ML-r2SCAN+rVV10 and HSE06 predicts that MnSi6N2H4Br2 (P21) has a refractive index n of 2.1. ML-r2SCAN+U and HSE06 predicts that α-zinc(II) sulfate has a refractive index n of 1.67. ML-HSE06 hybrid DFT gives TcReNa2O8 (Pmn21) a refractive index n of 1.66. ML-HSE06 hybrid DFT gives Ti4CdO9 (C2/m) a refractive index n of 2.2.